Formula, Theory, Density [g/cm^3]
a-S₅₉Ge₂₇Ga₁₄, an ML model of a learned potential, 3.25
a-Te₆₂Se₁₅Si₁₂Ga₁₁, an ML model of a learned potential, 4.87
"a-Al₂O₃–La₂O₃–Ta₂O₅ (46 mol% Al₂O₃, 34 mol% La₂O₃, 20 mol% Ta₂O₅)", an ML model of a learned potential, 5.52
a-Se₅₄Si₃₁Ga₁₅, an ML model of a learned potential, 3.68
a-Sc₀.₇₉Ti₀.₂₁O₁.₄₄N₀.₁₁, an ML model of a learned potential, 3.99
a-Si₀.₇₄Mg₀.₂₁La₀.₀₅O₁.₄₂N₀.₂₃, an ML model of a learned potential, 2.75
amorphous Al62Si26Sr8Y4 oxide, an ML model of a learned potential, 2.96
a-Te₆₃As₁₃Al₁₃Se₁₁, an ML model of a learned potential, 5.16
a-Se₅₉Sb₁₈As₁₅Ge₈, an ML model of a learned potential, 4.59
amorphous Si18Ga6Se76, an ML model of a learned potential, 3.60
"a-SiO₂–Al₂O₃–Y₂O₃ (73.4 mol% SiO₂, 17.7 mol% Al₂O₃, 8.9 mol% Y₂O₃)", an ML model of a learned potential, 2.76
amorphous S59Y23La18 oxynitride with 30% N, an ML model of a learned potential, 4.34
a-As₅₅Se₂₃Ga₁₈Ge₄, an ML model of a learned potential, 4.68
a-Si₀.₉₂Mg₀.₀₈O₁.₄₄N₀.₃₂, an ML model of a learned potential, 2.43
amorphous Al73Ti15Si12 oxide, an ML model of a learned potential, 3.02
amorphous As43Ge7Se40Sb10, an ML model of a learned potential, 4.53
"a-SiO₂–La₂O₃–Al₂O₃ (65.8 mol% SiO₂, 24.2 mol% La₂O₃, 10.1 mol% Al₂O₃)", an ML model of a learned potential, 3.98
amorphous As94Ti6 oxide, an ML model of a learned potential, 3.55
a-Si₀.₅₉Al₀.₄₁O₁.₂₂N₀.₃₈, an ML model of a learned potential, 2.67
a-Si₀.₆₇Sc₀.₂₁Ti₀.₁₂O₁.₄N₀.₃₃, an ML model of a learned potential, 2.80
"a-La₂O₃–SiO₂ (39.9 mol% La₂O₃, 60.1 mol% SiO₂)", an ML model of a learned potential, 4.87
"a-SiO₂–Al₂O₃–La₂O₃ (75.8 mol% SiO₂, 12.4 mol% Al₂O₃, 11.8 mol% La₂O₃)", an ML model of a learned potential, 3.15
amorphous Sr50Si43Y7 oxynitride with 20% N, an ML model of a learned potential, 3.86
a-Sc₂O₃-TiO₂ (molar ratio 86.9:13.1), an ML model of a learned potential, 3.86
a-S₅₂As₃₆Sb₁₂, an ML model of a learned potential, 3.45
"a-SrO–Sc₂O₃–SiO₂ (49.7 mol% SrO, 24.2 mol% Sc₂O₃, 26.1 mol% SiO₂)", an ML model of a learned potential, 3.84
a-Te₄₉Sn₃₆Ge₁₅, an ML model of a learned potential, 5.75
"a-Ta₂O₅–Ga₂O₃–MgO (40.2 mol% Ta₂O₅, 38.4 mol% Ga₂O₃, 21.4 mol% MgO)", an ML model of a learned potential, 5.67
a-S₄₅Ge₃₆Ga₁₂Sb₇, an ML model of a learned potential, 3.90
a-Si₆₆Ge₂₅As₉, an ML model of a learned potential, 4.09
amorphous As37Sb7S56, an ML model of a learned potential, 3.24
amorphous Sc55Al36Si9 oxide, an ML model of a learned potential, 3.41